CrS2 [Fmm2] by ML-r2SCAN+rVV10 shifted to the HSE06 gap -> absorption coefficient at 589 nm from direct transitions 20.8 per μm